# ML estimates for materials that may not exist (not first-principles results)

Compound	Symmetry	Case	Theory	Remark	Result
LaPaO4	I41/amd	-	ML-r²SCAN	without LO-TO splitting	top optical phonon 596 cm⁻¹
Hf₃Pt₄Bi₂Sb₂	I-42m, No. 121	-	ML-r²SCAN	-	mean electron mass 0.220 electron masses
Cs₂SmIO₆(1 0 0) surface	Fm-3m, No. 225	-	ML-r2SCAN+rVV10	4f levels left out	ionization potential 4.20 eV
a-Al₀.₄₄Si₀.₂₈Sr₀.₂₈Ox	-	-	ML-r²SCAN	a learned potential made the glass	formation energy -3.17 eV/atom
Sr₀.₅Ba₀.₅TiO₃/SrTi₀.₂₅Zr₀.₇₅O₃ heterostructure grown on SrZrO₃(001)	-	-	an ML model of a dielectric-dependent hybrid + spin-orbit coupling	this method failed a lab check	electron barrier from the first layer into the second 0.89 eV
tetragonal garnet CaGeO₃	-	calcium vacancy, at the defect's most favorable μ limit	ML-r2SCAN with HSE06 band edges	further charges may be stable	formation energy with Fermi level in mid gap 3.05 eV
Ag₃IrTa₄	Pmmm, No. 47	-	ML-r2SCAN, quasi-harmonic to first order	-	mean linear thermal expansion at 300 K by r2SCAN 9.1 10⁻⁶/K
a-Pb₀.₅₇Ti₀.₄₃Ox	-	-	ML-r2SCAN+rVV10	a learned potential made the glass	density 6.83 g/cm³
single-layer GaSe in contact with RuAl(110)	-	-	ML-r2SCAN+rVV10 with HSE06 band edges	this method failed a lab check	electron barrier 1.00 eV
a-Y₀.₄Si₀.₃₅Mg₀.₂₅Ox	-	-	an ML model of a learned potential	-	density 3.85 g/cm³
Cd₂Si₂SbP₃(1 0 1) surface	C2, No. 5	-	ML-r²SCAN	-	surface energy 0.70 J/m²
AgGaBr₂Cl₂	I4/mmm, No. 139	-	ML-r2SCAN+rVV10	-	mean electron mass 0.42 electron masses
hexagonal MoC(10-11)/PbFCl-type NdSF(001) stack	-	-	ML-r2SCAN+rVV10	this method failed a lab check	work of separation 1.69 J/m²
CsGaSb4	Pnma	(001) surface	ML-r2SCAN+rVV10	-	surface energy 0.49 J/m²
Zr₄Ge₃Si	Pm, No. 6	-	ML-r²SCAN	-	bulk modulus 135 GPa
Sb₂Si₃S₆	I-43m, No. 217	-	ML-r²SCAN	-	electronic permittivity by r2SCAN 6.28
a-Ga–As–Te (15 at.% Ga, 21 at.% As and 64 at.% Te)	-	-	ML-r2SCAN+rVV10	a learned potential made the glass	formation energy -0.04 eV/atom
Ca₃P₂O₈	C2/m, No. 12	-	ML-r²SCAN	-	hole mass 3.14 m_e
CsTeRu₄Ge₂As₂	P4/mmm, No. 123	-	ML-r²SCAN	-	bulk modulus 61 GPa
MnTh₂CN₂	Immm, No. 71	-	ML-r²SCAN	-	resistivity at 300 K 42.0 μΩ cm
MgMn₂Se₃(1 0 0) surface	Immm, No. 71	-	ML-r2SCAN+rVV10	-	ionization potential 5.01 eV
HfNb₇Mo₄	P-3m1, No. 164	-	ML-r2SCAN, quasi-harmonic to first order	-	mean linear thermal expansion at 300 K by r2SCAN 6.5 10⁻⁶/K
ZnSi₃ on a-HfO₂	-	-	ML-r²SCAN	a learned potential made the glass	unrelaxed work of separation 1.93 J/m²
CoAu3	P21/m	-	ML-r²SCAN	-	plasma frequency 4.98 eV
Tl₂SrHfO₆	R3, No. 146	-	ML-r2SCAN+U	-	mean electron mass 0.36 electron masses
CuAl2-type Ta₂B(101)/Ni(001) interface	-	-	ML-r2SCAN+rVV10	this method failed a lab check	work of separation 5.07 J/m²
N-terminated δ-MoN-type MoN(11−20)/Al₃Sc(111) interface	-	-	ML-r2SCAN+rVV10	this method failed a lab check	work of separation 2.36 J/m²
Mo(110) on YF3(010) (β-YF3 structure)	-	-	ML-r2SCAN+rVV10	this method failed a lab check	work of separation 0.61 J/m²
La₅Yb₂Bi₃O₁₅	P-1, No. 2	nitrogen atom occupying an oxygen lattice site	ML-r2SCAN with HSE06 band edges	further charges may be stable	transition level above valence band (0/-1) 1.36 eV
HfIr₃–SiGe(100) interface	-	-	ML-r2SCAN with HSE06 band edges	this method failed a lab check	electron barrier 0.65 eV
hexagonal WS₂(0001)/tetragonal CuInS₂(110)	-	-	ML-r2SCAN+rVV10 with HSE06 band edges	-	valence offset (film less substrate) 0.23 eV
amorphous Fe71Cr17Nb12	-	-	ML-r²SCAN	a learned potential made the glass	formation energy 0.23 eV/atom